Source of all values: a machine-learned model estimating the named method's output, not calculations or measurements. Some random noise has been added.

With ML-estimated HSE06, the defect binding energy (pair and separate parts all uncharged, positive means bound) for substitutional P on the O site in the first coordination shell of the C_i defect in GeO2 (P42/mnm) is about 1.4 eV.
Entry for the nearest-neighbour configuration of interstitial Zn and interstitial C in fluorite CaF2: ML-estimated HSE06 pair binding energy (energy of the isolated neutral defects minus that of the neutral pair) = about 4.4 eV.
Question: For C occupying one O site adjacent to the O interstitial in rock-salt MgO (remark: all defects neutral), what is the defect-defect binding energy in ML-estimated HSE06? Answer: about 3.16 eV.
The ML-estimated HSE06 result for the defect-pair binding energy (all species neutral, positive for attraction) of the 1NN complex of the Se-on-O substitution with Pt substituting for Ti in TiO2 (I41/amd) is about 1.3 eV.
